Estimated by a model fitted to DFT

Pm-3m SrHg(100) on Pm-3m KMgF3(100)
functional: estimated r2SCAN+rVV10
remark: this method failed a lab check: work of separation
ideal work of separation (W_sep): 1.04 J/m^2

hexagonal MoP(10-11) deposited on tetragonal AgGaS₂(103)
functional: estimated r2SCAN+rVV10
remark: this method failed a lab check: work of separation
ideal work of separation (W_sep): 1.59 J/m^2

hexagonal TaS₂(0001) deposited on cubic ThO₂(111)
functional: estimated r2SCAN+rVV10
remark: this method failed a lab check: work of separation
ideal work of separation (W_sep): 0.62 J/m^2

cubic BaO(100) deposited on cubic CdS(100)
functional: estimated r2SCAN+rVV10
ideal work of separation (W_sep): 0.78 J/m^2

cubic ZrW₂(100) deposited on hexagonal PtSb(10-10)
functional: estimated r2SCAN+rVV10
ideal work of separation (W_sep): 3.54 J/m^2

tetragonal Ta₂B(101) deposited on rhombohedral Bi(01-12)
functional: estimated r2SCAN+rVV10
ideal work of separation (W_sep): 2.46 J/m^2

cubic YPd₃(110) deposited on trigonal GeO₂(10-10)
functional: estimated r2SCAN+rVV10
remark: this method failed a lab check: work of separation
ideal work of separation (W_sep): 3.29 J/m^2

trigonal GeO₂(01-11) deposited on cubic GaN(110)
functional: estimated r2SCAN+rVV10
ideal work of separation (W_sep): 1.54 J/m^2

tetragonal CoPt(100) deposited on cubic CdF₂(110)
functional: estimated r2SCAN+rVV10
remark: this method failed a lab check: work of separation
ideal work of separation (W_sep): 1.74 J/m^2

tetragonal CuGaSe₂(110) deposited on cubic Rb₂Se(110)
functional: estimated r2SCAN+rVV10
ideal work of separation (W_sep): 0.7 J/m^2

orthorhombic HfGe₂(021) deposited on cubic Pd(110)
functional: estimated r2SCAN+rVV10
ideal work of separation (W_sep): 3.97 J/m^2

tetragonal TeO₂(110) deposited on SiO₂(100) [P4₁2₁2]
functional: estimated r2SCAN+rVV10
ideal work of separation (W_sep): 2.45 J/m^2